{"compound": "BiSn2Te4", "space_group": "Fdd2, #43", "method": "ML-r2SCAN+rVV10", "reflectance (dip in reflectance) [%]": 54.8}
{"compound": "Ho2MgRu2Si3", "space_group": "Cmcm", "method": "ML-r2SCAN", "reflectance (dip in reflectance) [%]": 41.5}
{"compound": "Au2AgIn", "space_group": "I-4m2, #119", "method": "ML-r2SCAN", "reflectance (dip in reflectance) [%]": 66.3}
{"compound": "V2Pt3", "space_group": "Cmcm, #63", "method": "ML-r2SCAN", "reflectance (dip in reflectance) [%]": 57.4}
{"compound": "TmAgGe", "space_group": "P-62m, #189", "method": "ML-r2SCAN", "reflectance (dip in reflectance) [%]": 45.5}
{"compound": "YScV2InSnRu2", "space_group": "P2/m, #10", "method": "ML-r2SCAN", "reflectance (dip in reflectance) [%]": 50.0}
{"compound": "Ba2Te7Si", "space_group": "P-4m2", "method": "ML-r2SCAN", "reflectance (dip in reflectance) [%]": 29.3}
{"compound": "Ca2Mn12Sb36Pd", "space_group": "C2/m", "method": "ML-r2SCAN", "reflectance (dip in reflectance) [%]": 56.5}
{"compound": "ScPdPtAl", "space_group": "F-43m, #216", "method": "ML-r2SCAN", "reflectance (dip in reflectance) [%]": 25.9}
{"compound": "BeMn", "space_group": "Imma, #74", "method": "ML-r2SCAN", "reflectance (dip in reflectance) [%]": 46.5}
{"compound": "Ba2Rh3IrGe4", "space_group": "P-4m2, #115", "method": "ML-r2SCAN", "reflectance (dip in reflectance) [%]": 39.4}
{"compound": "Sc2MoC3", "space_group": "P-3m1, #164", "method": "ML-r2SCAN", "reflectance (dip in reflectance) [%]": 39.9}
{"compound": "Ca3YMgRh3", "space_group": "P4/mmm, #123", "method": "ML-r2SCAN", "reflectance (dip in reflectance) [%]": 41.4}
{"compound": "HfMoNi6", "space_group": "P-6m2", "method": "ML-r2SCAN", "reflectance (dip in reflectance) [%]": 59.5}
{"compound": "Mg3Ru2NiSn3", "space_group": "P-62m, #189", "method": "ML-r2SCAN", "reflectance (dip in reflectance) [%]": 39.5}
{"compound": "TaVSe4", "space_group": "C2/m, #12", "method": "ML-r2SCAN+rVV10", "reflectance (dip in reflectance) [%]": 26.9}
{"compound": "Zn9Ga2Cu", "space_group": "P4/mmm, #123", "method": "ML-r2SCAN", "reflectance (dip in reflectance) [%]": 74.8}
{"compound": "Ca2NiAgP2", "space_group": "P-6m2, #187", "method": "ML-r2SCAN", "reflectance (dip in reflectance) [%]": 27.7}
{"compound": "MoPd2Ag", "space_group": "P4/mmm", "method": "ML-r2SCAN", "reflectance (dip in reflectance) [%]": 55.8}
{"compound": "Ga5Rh2", "space_group": "C2/c, #15", "method": "ML-r2SCAN", "reflectance (dip in reflectance) [%]": 51.6}
{"compound": "CuCaPdSi3", "space_group": "P63/mcm, #193", "method": "ML-r2SCAN", "reflectance (dip in reflectance) [%]": 41.3}
{"compound": "Tb2Pd2Sn", "space_group": "P4/mbm, #127", "method": "ML-r2SCAN", "reflectance (dip in reflectance) [%]": 45.0}
{"compound": "BaAg2TcY", "space_group": "Imm2", "method": "ML-r2SCAN", "reflectance (dip in reflectance) [%]": 49.1}
{"compound": "Sn2ZrNbO8", "space_group": "Cmmm, #65", "method": "ML-r2SCAN+U", "reflectance (dip in reflectance) [%]": 5.3}